In addition, the ML-estimated stiffness coefficient C33 of Sn0.95Ga0.05 is 88 GPa.